Surrogate-model predictions

{"compound": "4H-SiC", "system": "Te at a site normally held by C directly beside Sr at a site normally held by Si", "method": "surrogate HSE06", "remark": "shallow levels aren't counted", "ε(+2/+1) − E_V [eV]": 0.67}